{"compound": "CuAg4H3Pd10", "space_group": "#2", "method": "ML-r²SCAN", "−Re(ε)/Im(ε) at a wavelength of 633 nm": 0.37}